Estimates, from a fitted model

# ML-estimated band gap [eV]; ML-estimated bulk modulus K [GPa]; ML-estimated static dielectric constant
Na4H4Pb3Br4O4: 3.55, 23.7, 13.0
Na₀.₃K₀.₇AsSe₂: 1.92, 17.3, 12.7
Hf₃K₄Te₁₆: 0.89, 22.5, 17.1
Mo0.75W0.25O2: 0.90, 234, 17.8
Cs₂TiK₂S₄: 3.02, 17.4, 7.5
NaReSO₃: 2.81, 31.8, 7.2
K₃Sb₂I₉: 2.00, 12.6, 15.3
BaH₃C₃O₇: 4.58, 30.5, 5.7
CoAl₁.₈In₀.₂O₄: 3.66, 209, 9.4
AsCu₆S₅Br: 1.50, 67, 10.9
Ba8MnSi6Br4O19: 3.97, 68, 9.3
ScCd₂AgS₄ (space group #121): 2.25, 59, 10.0
Cs2CuSnTe4: 0.79, 16.2, 10.3
CaTeIrO6: 1.08, 100, 10.3
BaV2P2O9: 1.85, 74, 9.6
Rb2ZrAg2Te4: 1.73, 18.7, 9.3
SbPRu: 0.59, 144, 29.7
Cs₂SnTeSe₅: 1.71, 15.4, 10.4
AgIn₀.₉₇Ga₀.₀₃Te₂: 1.00, 35.1, 11.0
SrTlPSe₄: 2.12, 25.0, 15.7
AgCdSeCl: 2.19, 37.5, 13.5
In2CoTe4: 0.88, 30.6, 14.1
NaTlTe₂O₆ (space group #61): 2.78, 64, 15.5
SmAgTeS: 1.59, 54, 17.2
Al₀.₇₅Ga₀.₂₅H₁₀N₂OF₅: 7.76, 27.0, 5.3
Ca₃O₁₆Se₄V₂: 2.95, 52, 11.5
Cd₀.₀₇Ga₀.₉₄Te₀.₀₆As₀.₉₃: 1.28, 72, 13.3
Ca3Yb2O5Cl2: 3.86, 81, 13.1
AgSbO2: 2.56, 41.8, 13.0
Li₃BiS₃ (space group #33): 2.08, 31.9, 22.4
RbTb₁.₄La₀.₆Na₃Te₅: 1.76, 24.3, 11.5
Na0.5Si0.2Ge0.8Pb1.75S4: 2.11, 32.1, 32.9